Rh3Ni3Co16Ga12Ta3 in P-3m1, No. 164 was studied in ML-r2SCAN, where its incompressibility equals 199 GPa.
Within ML-r2SCAN+rVV10 and HSE06, MnK2P2S6 in P21/c, No. 14 is found to have a static dielectric constant κ of 8.0.
Within ML-r2SCAN, Al11CaLaO19 in P63mc, No. 186 is found to have a hole mass of 2.79 m₀.
The (21-31) face of Au9Ti3Pr2As7 in P-6, No. 174 was studied in an ML model of the study of adsorption in HSE06 (starting from r2SCAN's structures), where its Ead of H using HSE06 equals -0.44 eV.
The (0001) face of W3TaN6 in P63/mcm, No. 193 was studied in ML-r2SCAN, where its work function equals 3.85 eV.
Within ML-HSE06, Mg_{Yb} in MgDyYbS4 in Pm, No. 6 (remark: further charges may be stable; 4f levels left out) is found to have an acceptor ionization energy (0/1−) of 1.20 eV.
Sr2Te3 in P-31m, No. 162 (evaluated at temperature T = 300 K) was studied in ML-r2SCAN+rVV10, where its isotopically pure lattice thermal conductivity equals 1.35 W m⁻¹ K⁻¹.
Within ML-r2SCAN+rVV10 with HSE06 band edges, Ni_{Te} in YSm2LiTe5 in C2/m, No. 12 (at the chemical potential limit most favorable to the defect) (remark: further charges may be stable) is found to have a defect formation energy with EF halfway between the VBM and CBM of 2.47 eV.
the interface between In(101) and Al-terminated γ-LiAlO2-structured LiAlO2(101) was studied in ML-r2SCAN+rVV10 with HSE06 band edges, where its barrier height ΦBn equals 2.76 eV.
The (010) face of Nb3I7 in Cmce, No. 64 was studied in ML-r2SCAN+rVV10, where its IP equals 5.24 eV.
a two-layer NiS3 slab was studied in ML-r2SCAN+rVV10 (remark: this method failed a lab check), where its work of adhesion (Wad) equals 0.402 J m⁻².
Within ML-r2SCAN+rVV10, amorphous La77Zr23 oxynitride with 30% N (remark: a learned potential made the glass) is found to have an elastic modulus (E) of 80 GPa.
Within ML-r2SCAN, AuAg2Pd6 in C2/m, No. 12 is found to have a bare plasma frequency ωpl of 4.48 eV.
Within ML-r2SCAN+U, DyCu3O6 in P1, No. 1 is found to have an incompressibility of 135 GPa.
InCSO3F3 in P-1, No. 2 was studied in ML-r2SCAN+rVV10, where its ΔHf equals -1.55 eV atom⁻¹.
The (123) surface of Mg5Ta12Al4Rh6 in Immm was studied in ML-r2SCAN, where its work function equals 4.31 eV.
Within ML-r2SCAN+rVV10, the interface between Al(001) and C(001) (diamond type) (remark: this method failed a lab check) is found to have a separation work of 3.24 J m⁻².
Within ML-r2SCAN+rVV10, Al31P29Se40 glass (remark: a learned potential made the glass) is found to have a density of 3.61 g/cm³.
AlSi6Ge in Cmc21, No. 36 was studied in ML-r2SCAN+rVV10, where its direction-averaged phonon thermal conductivity of the isotopically pure crystal at room temperature from the Boltzmann transport equation with r2SCAN equals 37 W m⁻¹ K⁻¹.
The (113) surface of Co3NiPt4 in P4mm was studied in ML-r2SCAN, where its work function equals 5.04 eV.
Within ML-r2SCAN+rVV10 with HSE06 band edges, cubic Dy2O3(110) grown on rhombohedral Bi2Te2Se(0001) (remark: 4f levels left out) is found to have a valence band lineup (Dy2O3 measured from Bi2Te2Se) of -1.00 eV.
Within ML-r2SCAN+rVV10, the interface between Ag(001) and antifluorite-structured Li2O(111) (remark: this method failed a lab check) is found to have a separation work of 0.58 J m⁻².
In2O in P-3m1 was studied in ML-HSE06, where its predicted VBM–CBM gap equals 0.00 eV.
The (102) surface of Ba2ZnSb2 in I212121 (from the bulk band edges) was studied in ML-HSE06, where its IP equals 3.32 eV.